Calculated results with some random noise added

GaSb, Ga-on-Sb antisite neighboring a substitutional Zn impurity at the Ga site (Ga_{Sb}–Zn_{Ga}) by approximate HSE06 (remark: Ga_Sb(0) may not be converged) → pairing energy (energy cost of separating the pair) for neutral defects -0.07 eV
GaAs, As-on-Ga antisite neighboring an As-on-Ga antisite (As_{Ga}–As_{Ga}) by approximate HSE06 (remark: the host may rearrange around As_Ga–As_Ga(0)) → (2+/0) thermodynamic transition level below the conduction band edge 0.69 eV
corundum Al₂O₃ (R-3c, rhombohedral), vacancy-mediated C diffusion on the O sublattice, net charge 0 by approximate HSE06 → 3D migration barrier 2.7 eV
ordered Hf₀.₅Zr₀.₅O₂ (Pc, monoclinic), substitutional Al impurity at the Zr site neighboring an interstitial H atom (Al_{Zr}–Hᵢ), an ordered alloy by approximate HSE06 → (0/2-) thermodynamic transition level above the valence band edge 4.16 eV
rhombohedral AlLaO₃ (R-3c, rhombohedral), substitutional Si impurity at the Al site neighboring an Al-site vacancy (Si_{Al}–V_{Al}) by approximate HSE06 (remark: the host may rearrange around Si_Al–v_Al(+2); the host may rearrange around v_Al(+2); a lower state of v_Al(+2) may be missing) → pairing energy (energy cost of separating the pair) for Fermi energy at the valence band edge -0.47 eV
zircon-type ZrSiO₄ (I4₁/amd, tetragonal), migration of the K interstitial, singly positive by approximate r2SCAN → barrier to migration in the [0 0 1] direction 0.13 eV
m-HfO₂, substitutional Ba impurity at the Hf site neighboring an O-site vacancy (Ba_{Hf}–V_{O}) by approximate HSE06 (remark: the host may rearrange around Ba_Hf–v_O(+2); a lower state of Ba_Hf–v_O(+2) may be missing; the host may rearrange around Ba_Hf(+1); a lower state of Ba_Hf(+1) may be missing) → pairing energy (energy cost of separating the pair) for Fermi level at the host's own trapped hole's level 1.17 eV
4H-SiC, C-on-Si antisite neighboring a substitutional vanadium impurity at the Si site by approximate HSE06 → pairing energy (energy cost of separating the pair) for Fermi energy at the valence band edge 0.21 eV